Surrogate-model predictions for known or invented materials.

We ran ML-r2SCAN on rhombohedral ScZrFeAl3 (R3m) and found that its plasma frequency is 2.65 eV.
When tetragonal La2Ir3BiSi4 (P-4m2) is calculated with ML-r2SCAN, the plasma frequency is 3.88 eV.
When orthorhombic HoNi3Be2 (Pbam) is calculated with ML-r2SCAN, the plasma frequency is 3.77 eV.
When orthorhombic Ho3Pt (Pnma) is calculated with ML-r2SCAN, the plasma frequency is 1.95 eV.
We ran ML-r2SCAN on W3Ni4 (P6/m) and found that its plasma frequency is 3.09 eV.
When orthorhombic WRh6Ge5 (Cmmm) is calculated with ML-r2SCAN, the plasma frequency is 3.80 eV.
When BeV3Co3Ir5 (P-31m) is calculated with ML-r2SCAN, the plasma frequency is 2.96 eV.
When cubic Sr3AgB2Pd4Pt4 (F-43m) is calculated with ML-r2SCAN, the plasma frequency is 3.25 eV.
We ran ML-r2SCAN+U on cubic MnRu2PbW2O12 (I-43m) and found that its plasma frequency is 0.88 eV.
We ran ML-r2SCAN on tetragonal ZrTiGe (I4/mmm) and found that its plasma frequency is 3.08 eV.
We ran ML-r2SCAN on V3C2Mo (P21/m) and found that its plasma frequency is 3.93 eV.
When Zr2MnCu (P4/mmm) is calculated with ML-r2SCAN, the plasma frequency is 4.28 eV.
When trigonal Ba2Ru4InSn (P-3m1) is calculated with ML-r2SCAN, the plasma frequency is 3.75 eV.
When tetragonal IrCu2Ga7 (P4/mnc) is calculated with ML-r2SCAN, the plasma frequency is 3.60 eV.
When hexagonal Mg6AuIn (P-6m2) is calculated with ML-r2SCAN, the plasma frequency is 5.54 eV.
We ran ML-r2SCAN on Sr2Ga2Al (C2/m) and found that its plasma frequency is 2.63 eV.
We ran ML-r2SCAN on AlZn8CrNi6Au4 (I4mm) and found that its plasma frequency is 4.45 eV.
We ran ML-r2SCAN on monoclinic CuTa2Ge4 (Pm) and found that its plasma frequency is 2.92 eV.
When orthorhombic Ni2Ir3RhSe8 (Cmcm) is calculated with ML-r2SCAN, the plasma frequency is 1.68 eV.
We ran ML-r2SCAN on orthorhombic Mo2OsB2 (Pnnm) and found that its plasma frequency is 3.57 eV.
When hexagonal SrMg9Mn3Co3Ge8 (P6_3/mmc) is calculated with ML-r2SCAN, the plasma frequency is 2.10 eV.
We ran ML-r2SCAN on tetragonal HCu9Zn4 (I4/mcm) and found that its plasma energy in r2SCAN is 6.47 eV.
When cubic PtTi3 (Fd-3m) is calculated with ML-r2SCAN, the plasma energy in r2SCAN is 2.09 eV.
When cubic Ni6AgAu (Pm-3m) is calculated with ML-r2SCAN, the plasma frequency is 5.76 eV.
We ran ML-r2SCAN on tetragonal Y5Ge2As (I4/mcm) and found that its plasma frequency is 1.91 eV.
When orthorhombic ZrFe5B2 (Immm) is calculated with ML-r2SCAN, the plasma frequency is 3.84 eV.
We ran ML-r2SCAN on triclinic Sr13Nb2 (P-1) and found that its plasma frequency is 1.48 eV.
We ran ML-r2SCAN on orthorhombic La3PtSi3 (Imm2) and found that its plasma frequency is 2.11 eV.
We ran ML-r2SCAN on trigonal Ba2Al8InFe7 (P3m1) and found that its plasma frequency is 2.37 eV.
We ran ML-r2SCAN on monoclinic YTi4B4 (P2/c) and found that its plasma frequency is 2.59 eV.
When rhombohedral Ac3Os (R-3) is calculated with ML-r2SCAN, the plasma frequency is 2.17 eV.
When tetragonal Ti3Au12Ga (P4/mmm) is calculated with ML-r2SCAN, the plasma frequency is 3.42 eV.